Estimates for ideal, clean interfaces

At the surrogate r2SCAN+rVV10 level, Pnma Sn2S3(001) on Fm-3m PbSe(111) shows a work of separation of 0.3 J/m². At the surrogate r2SCAN+rVV10 level, orthorhombic CuSe2 (010)/tetragonal PtS (110) (remark: this method failed a lab check: work of separation) shows a work of separation of 1.2 J/m². According to surrogate r2SCAN+rVV10, P6222 TaGe2(10-10) on Fm-3m Rb2Se(110) (remark: this method failed a lab check: work of separation) has a work of separation of 1 J/m². According to surrogate r2SCAN+rVV10, hexagonal TiB2 (10-12)/orthorhombic AlO2H (100) (remark: this method failed a lab check: work of separation) has a work of separation of 1 J/m².